A machine-learned model estimated all of the following values to approximate the stated functional; they are not calculations or measurements. Some random noise has been added.

ML-predicted r2SCAN | Te substituting for Ge at an interface site in the Lu3Si5/Ge(111) stack (remark: an idealized interface) | dopant segregation energy | about -2.4 eV
As for N at an interstitial site at the junction of AuZn (relaxed from COD 1510322) and Si(110) (remark: an idealized interface), the bulk-to-interface segregation energy with ML-predicted r2SCAN comes out at -1.66 eV.
Q: What is the ML-predicted r2SCAN segregation energy per dopant atom for substitutional In at the interface of SiGe3(001) with an overlayer of amorphous ZrO1.71N0.19 (remark: an idealized interface; a learned potential made the glass)? A: -0.32 eV.
With the ML-predicted r2SCAN functional, the interface segregation energy for interstitial Nb where Ir2Si (Co2Si type) meets Ge(111) (remark: an idealized interface) works out to -3.06 eV.
The ML-predicted r2SCAN result for the segregation energy (best interface site versus semiconductor bulk, negative values favour pile-up) of the Nb interstitial in the interfacial region of Y5Ge3/Si(001) (remark: an idealized interface) is -1.7 eV.
For In occupying one Ge site sitting between the Os film and the Ge(111) surface (remark: an idealized interface), we find the ML-predicted r2SCAN dopant segregation energy to be -1.05 eV.
